These calculated values have been blurred a little, so none is exact

1. polar orthorhombic HfO2 [#29], nitrogen–nitrogen complex (N_O–N_O): approximate HSE binding energy (N_O^+1 + N_O^+1 -> (N_O–N_O)^+2, energy released on pairing) 3.19 eV
2. 4H-SiC [P63mc], B on C's site next to interstitial H: approximate HSE (-2/0) transition level above the valence band 2.62 eV